# Neural-network predictions for possibly hypothetical materials (not first-principles results)

ML-r2SCAN predicts that Ge (110) with a ZrGe$_2$ overlayer has an interfacial energy per unit area (γ$_{int}$) of 1.03 J/m².

ML-r2SCAN predicts that CdSe (000$\bar{1}$) with an YRh$_5$ overlayer has an interfacial energy per unit area (γ$_{int}$) of -0.52 J/m².

ML-r2SCAN predicts that ZnS (110) with a ZrIr$_3$ overlayer has an interfacial energy per unit area (γ$_{int}$) of 0.74 J/m².

ML-r2SCAN gives InAlP$_2$ (001) with a Cd overlayer an interfacial energy per unit area (γ$_{int}$) of 0.50 J/m².

ML-r2SCAN gives SiGe (110) with a Hf$_3$Ge$_2$ overlayer an interfacial energy per unit area (γ$_{int}$) of 0.90 J/m².

ML-r2SCAN predicts that ZnO (0001) with a TiIr$_3$ overlayer has an interfacial energy per unit area (γ$_{int}$) of 0.00 J/m².

ML-r2SCAN gives GaSb (001) with a ScNi$_2$Ga overlayer an interfacial energy per unit area (γ$_{int}$) of 0.33 J/m².

ML-r2SCAN gives Er2Pt on CdTe(110) an interfacial energy per unit area (γ$_{int}$) of -0.65 J/m².

ML-r2SCAN gives AlGaSb$_2$ (001) with a LaC$_2$ overlayer an interfacial energy per unit area (γ$_{int}$) of -0.29 J/m².

ML-r2SCAN predicts that Cd$_2$SeTe (110) with a NbSi$_2$ overlayer has an interfacial energy per unit area (γ$_{int}$) of 1.50 J/m².

ML-r2SCAN predicts that Ga$_2$AsSb (110) with a ZrC overlayer has an interfacial energy per unit area (γ$_{int}$) of 0.49 J/m².

ML-r2SCAN predicts that Pt5Ga3 on Ge(001) has an interfacial energy per unit area (γ$_{int}$) of 0.33 J/m².

ML-r2SCAN gives InGaAs$_2$ (110) with a Zr$_5$Ge$_3$ overlayer an interfacial energy per unit area (γ$_{int}$) of 0.16 J/m².

ML-r2SCAN predicts that AlGaN$_2$ (000$\bar{1}$) with a Zr$_5$Si$_3$ overlayer has an interfacial energy per unit area (γ$_{int}$) of 0.39 J/m².

ML-r2SCAN gives O-terminated diamond (001) with an AuCu$_3$ overlayer an interfacial energy per unit area (γ$_{int}$) of -0.91 J/m².

ML-r2SCAN predicts that InAlP$_2$ (110) with a NiSi$_2$ overlayer has an interfacial energy per unit area (γ$_{int}$) of 0.88 J/m².